Zr-Co-Zn compound ZrCoZn₅ in P4/nmm
functional: ML-r²SCAN
bulk modulus K: 109 GPa

Mg₅Ge₆I₄Br₆(021) surface in Cm
functional: ML-r²SCAN+rVV10
surface energy γ: 0.38 J m-2

thulium vanadium silicide TmVSi in P4/nmm, neutral vacancy on the vanadium sublattice, μ_V at the V-rich limit
functional: ML-r²SCAN
energy of formation: 2.34 eV

Ge16HF31 in P1
functional: ML-G0W0 with spin-orbit coupling
estimated band gap: 6.55 eV

In3ClF2 in R3
functional: ML-HSE
high-frequency dielectric constant ε∞: 5.41

lithium triniobate in P2₁/c
functional: ML-r²SCAN, quasi-harmonic to first order
average linear CTE at 300 K (r2SCAN): 10.3 ppm/°C

amorphous magnesium silicon yttrium scandium oxide (Si/(Mg+Si+Y+Sc) = 0.32, Y/(Mg+Si+Y+Sc) = 0.18, Sc/(Mg+Si+Y+Sc) = 0.12)
functional: an ML model of a learned potential
density: 3.43 g/cm³

Nb(110) on RhSi(001) (FeSi structure)
functional: ML-r²SCAN+rVV10
remark: this method failed a lab check
W_sep: 4.11 J m-2